BaAl2BiClO5 [P21], O vacancy
functional: ML-DD-RSH-CAM
remark: further charges may be stable
transition level ε(−1/0) measured from the VBM: 5.7 eV

cuspidine (Ca4F2O7Si2), Y replacing Ca
functional: ML-r2SCAN with HSE06 band edges
remark: further charges may be stable
transition level ε(−1/0) measured from the VBM: 6.1 eV